Estimated by a model fitted to DFT

estimated r²SCAN+rVV10 gives Gd₂BiO₂(001) on top of SrSe(100) (remark: this method failed a lab check: work of separation) a separation work of 0.9 J/m^2.
estimated r²SCAN+rVV10 predicts that TbZn(100) on top of CdAs₂O₆(101̄0) (remark: this method failed a lab check: work of separation) has a separation work of 5.45 J/m^2.
estimated r²SCAN+rVV10 predicts that Ta₃AlC₂(0001) on top of TmTl(110) has a separation work of 3.17 J/m^2.
estimated r²SCAN+rVV10 predicts that SnSe₂(0001) on top of GaBO₃(101̄1) has a separation work of 0.29 J/m^2.